Formula & Space group & System & Theory & Remark & Result \\
\hline
amorphous Co42B41Hf13Cu4 & - & - & ML-r²SCAN & a learned potential made the glass & mass per unit volume 9.32 g/cm3 \\
Be2Ge3O8 & P4332 & - & ML-r2SCAN0 & - & high-frequency dielectric constant 3.18 \\
Bi$_{2}$La$_{3}$Nb$_{5}$O$_{26}$Ti$_{3}$(10-10) & P-31c, No. 163 & - & ML-r²SCAN & - & surface energy 0.98 J m-2 \\
Ba2Mg6In3 & Pm & (11-1) surface & ML-r²SCAN & - & E$_{ads}$(H) from r2SCAN -0.55 eV \\
amorphous SiO$_{2}$/HfO$_{2}$ gate stack with 50% La–50% Zr oxide dipole layer & - & - & ML-r²SCAN & a learned potential made the glass; this method failed a lab check; the HfO2 is largely crystalline & threshold-voltage change (ΔV$_{TH}$) -0.400 V \\
β-Al0.75Ga1.25O3/β-Al1.5Ga0.5O3 on β-Al0.5Ga1.5O3(010) & - & - & an ML model of a dielectric-dependent hybrid with spin–orbit coupling & this method failed a lab check & conduction band offset ΔE$_{c}$ (positive if lower in β-Al$_{0.75}$Ga$_{1.25}$O$_{3}$) 0.72 eV \\
C$_{10}$H$_{8}$Nb$_{2}$O & P-1, No. 2 & - & ML-r2SCAN+rVV10 & - & predicted band gap E$_{g}$ 1.73 eV \\
La7PbNb8O8C16 & P1 & (101) surface & ML-r²SCAN & - & surface energy 1.28 J m-2 \\
Ba$_{2}$In$_{4}$NiRu & Amm2, No. 38 & - & ML-r²SCAN & - & intraband plasma frequency 3.18 eV \\
La-terminated La$_{2}$SiO$_{5}$(010) covered by Cd(0001) & - & - & ML-r2SCAN+rVV10 & this method failed a lab check & interfacial cleavage energy 0.59 J m-2 \\
O$_{6}$PtRhSn$_{2}$ & C2/m, No. 12 & - & ML-r²SCAN & - & predicted band gap E$_{g}$ 0.00 eV \\
Ag$_{4}$Bi$_{3}$O$_{12}$Sb & P4/m, No. 83 & - & ML-HSE06 & - & predicted band gap E$_{g}$ 0.00 eV \\
Te$_{8}$YZr$_{4}$ & C2/m, No. 12 & - & ML-r2SCAN, quasi-harmonic to first order & - & r²SCAN orientation-averaged coefficient of linear thermal expansion at 300 K 12.3 ppm/°C \\
Ag$_{3}$Al$_{16}$Ga$_{15}$Mn$_{2}$Ni$_{2}$ & P-43m, No. 215 & - & ML-r²SCAN & - & intraband plasma frequency 3.57 eV \\
InSbSeZn & R3, No. 146 & O in an interstitial position (O$_{\mathrm{i}}$) & an ML model of the study of a defect (r2SCAN+rVV10, against HSE06's band edges) & further charges may be stable & defect formation energy at mid-gap under the most favorable growth conditions 1.52 eV \\
Au & P6$_{3}$/mmc, No. 194 & single palladium impurity atom & ML-r²SCAN & - & solution energy relative to the elemental solute -0.16 eV \\